Machine-learning estimates, not calculations

Formula & Functional & Remark & Work of separation [J/m²] \\
\hline
Ir$_3$Si(110)/CaF$_2$(110) junction & ML-r2SCAN+rVV10 & this method failed a lab check: work of separation & 0.71 \\
PdTe$_2$(0001)/GaAs(111)A junction & ML-r2SCAN+rVV10 & this method failed a lab check: work of separation & 0.66 \\
CuAlTe$_2$(001)/LaN(100) junction & ML-r2SCAN+rVV10 & - & 0.61 \\
NbP(103)/SnS$_2$(0001) junction & ML-r2SCAN+rVV10 & this method failed a lab check: work of separation & 0.33 \\
YRh$_2$(100)/Cu$_3$TaTe$_4$(100) junction & ML-r2SCAN+rVV10 & this method failed a lab check: work of separation & 1.64 \\
SiC(100) [F-43m]/InP(110) junction & ML-r2SCAN+rVV10 & - & 2.97 \\
Fm-3m CoSi2(111) on P4/nmm TmOI(001) & ML-r2SCAN+rVV10 & this method failed a lab check: work of separation & 0.25 \\
LaMg(100)/Mo$_2$B(001) junction & ML-r2SCAN+rVV10 & - & 3.34 \\